{"formula": "Ge-Se-S-Te-Ga glass (34 at.% Se, 17 at.% S, 10 at.% Te and 5 at.% Ga, balance Ge)", "xc": "an ML model of a learned potential", "ρ [g/cc]": 4.25}
{"formula": "Bi2O2Te", "sg": "C2/m", "xc": "ML-HSE06", "ion-clamped dielectric constant": 10.2}